A fitted model's guesses (not first-principles results):

ML-r²SCAN run on BaCa5Au3 in Cmcm finished: mean interband ε2 from 800 to 2500 nm = 33.9
ML-r²SCAN run on HfFeAu in I4mm, no. 107 finished: mean interband ε2 from 800 to 2500 nm = 30.0
ML-r²SCAN run on HfTaMnCo in P4mm, no. 99 finished: mean interband ε2 from 800 to 2500 nm = 19.6
ML-r²SCAN run on LaY2Mg3 in Cmmm, no. 65 finished: mean interband ε2 from 800 to 2500 nm = 27.6
ML-r²SCAN run on Ca2SiGa6 in P-3m1, no. 164 finished: mean interband ε2 from 800 to 2500 nm = 52.1
ML-r²SCAN run on SrPd5Sn3 in P63/mmc, no. 194 finished: mean interband ε2 from 800 to 2500 nm = 32.0
ML-r2SCAN+rVV10 run on YTeBi in Pmm2, no. 25 finished: mean interband ε2 from 800 to 2500 nm = 13.9
ML-r²SCAN run on Y3Pd2In3 in P-62m, no. 189 finished: mean interband ε2 from 800 to 2500 nm = 37.1
ML-r²SCAN run on Y11In2Ga6Ir2Au3 in Pmmm finished: mean interband ε2 from 800 to 2500 nm = 34.2
ML-r2SCAN+rVV10 run on Pr4UN5 in I4/m, no. 87 finished: mean interband ε2 from 800 to 2500 nm = 9.4
ML-r²SCAN run on YNiIrGa2 in I-4m2, no. 119 finished: mean interband ε2 from 800 to 2500 nm = 34.4
ML-r²SCAN run on Co2Ru2Ir in P21/m, no. 11 finished: mean interband ε2 from 800 to 2500 nm = 81.4
ML-r²SCAN run on CaZn10Ga2 in Fmmm, no. 69 finished: mean interband ε2 from 800 to 2500 nm = 74.3
ML-r²SCAN run on Sr6NiCu in P-31c, no. 163 finished: mean interband ε2 from 800 to 2500 nm = 31.4
ML-r²SCAN run on Sc2Zn2Ga3 in Cmcm, no. 63 finished: mean interband ε2 from 800 to 2500 nm = 33.3
ML-r²SCAN run on Ca6Pd2Sn in Immm, no. 71 finished: mean interband ε2 from 800 to 2500 nm = 30.3
ML-r²SCAN run on ScRh2As2 in I4/mmm, no. 139 finished: mean interband ε2 from 800 to 2500 nm = 34.7
ML-r²SCAN run on Co5NiPt6 in Immm, no. 71 finished: mean interband ε2 from 800 to 2500 nm = 40.6
ML-r²SCAN run on Y2CoNi5AsSe9 in Cmm2 finished: mean interband ε2 from 800 to 2500 nm = 19.8
ML-r²SCAN run on MoRhP2 in P63/mmc, no. 194 finished: mean interband ε2 from 800 to 2500 nm = 17.9
ML-r²SCAN run on Ca3Zn3Co7Rh4 in P2/m, no. 10 finished: mean interband ε2 from 800 to 2500 nm = 43.0
ML-r²SCAN run on La2FeBa in P4/mmm, no. 123 finished: mean interband ε2 from 800 to 2500 nm = 34.1
ML-r²SCAN run on V2GeC in R3m, no. 160 finished: mean interband ε2 from 800 to 2500 nm = 36.9
ML-r2SCAN+rVV10 run on Ba3Ni2Sb4 in C2/m finished: mean interband ε2 from 800 to 2500 nm = 16.8
ML-r²SCAN run on MoCu5Al6 in Immm, no. 71 finished: mean interband ε2 from 800 to 2500 nm = 35.0
ML-r²SCAN run on Nb3Ge6B2Pt5 in C2/m, no. 12 finished: mean interband ε2 from 800 to 2500 nm = 34.0
ML-r²SCAN run on Pd6Rh5 in C2/m finished: mean interband ε2 from 800 to 2500 nm = 79.4
ML-r²SCAN run on Mg5ZnLi4 in P4/mmm, no. 123 finished: mean interband ε2 from 800 to 2500 nm = 26.5
ML-r²SCAN run on SrGa2CoPt2 in I4/mmm finished: mean interband ε2 from 800 to 2500 nm = 34.8
ML-r²SCAN run on Sr5In2Al3Br in P-6m2 finished: mean interband ε2 from 800 to 2500 nm = 21.1
ML-r²SCAN run on Na3Hf9Ta5N15 in P2, no. 3 finished: mean interband ε2 from 800 to 2500 nm = 30.4
ML-r²SCAN run on Ir3In in Imm2, no. 44 finished: mean interband ε2 from 800 to 2500 nm = 48.0